Surrogate-model predictions

## AlN, Se diffusing interstitially, q=+2
ML-predicted r2SCAN results
migration barrier: 1.61 eV

## tetragonal HfSiO4 (space group I41/amd, No. 141), O-vacancy-assisted migration of O-site Te, zircon-type, q=0
estimated r2SCAN results
migration barrier: 4.51 eV

## hexagonal BeO (space group P63mc, No. 186), O-vacancy-assisted migration of O-site Se, wurtzite, q=+2
estimated r2SCAN results
migration barrier: 3.4 eV

## Sc2O3 (space group Ia-3), Pt migration by the interstitial mechanism, bixbyite, charge 0
estimated r2SCAN results
migration barrier: 1.48 eV